These calculated values have been blurred a little, so none is exact.

Entry for the C–S complex (C_{O}–S_{O}) in baddeleyite-type HfO2 (remark: C_O–S_O(+4) may not be converged; a level of C_O–S_O may be missing): approximate PBE0 charge-state transition level (4+/2+) referenced to the VBM = 2.54 eV.
For the O–Y complex (O_{N}–Y_{Al}) in wurtzite AlN (P6_3mc), the approximate PBE0 charge-state transition level (+/-) referenced to the VBM is about 5.18 eV.
In the case of the F–Y complex (F_{O}–Y_{Hf}) in monoclinic HfO2 (remark: at or just beyond a band edge in HSE06), the charge-state transition level (-/2-) referenced to the VBM from approximate PBE0 is 6.4 eV.
For a system consisting of the Al–Mg complex (Al_{Si}–Mg_{Si}) in 4H-SiC, the approximate r2SCAN charge-state transition level (0/-) referenced to the VBM is about 0.94 eV.
Checked the approximate HSE06 charge-state transition level (2+/+) referenced to the VBM for the S–S complex (S_{C}–S_{C}) in C (Fd-3m) and got 2.8 eV.
Checked the approximate PBE0 charge-state transition level (0/2-) referenced to the VBM for Al on Hf's site next to Lu on Hf's site in monoclinic HfO2 (P21/c) (remark: the host may rearrange around Al_Hf–Lu_Hf(0)) and got about 1.67 eV.
Approximate HSE06 charge-state transition level (+/0) referenced to the VBM for Zn on Ga's site next to Zn on Ga's site in β-Ga2O3 (C2/m) (remark: the host may rearrange around Zn_Ga–Zn_Ga(+1)): about 1.3 eV.
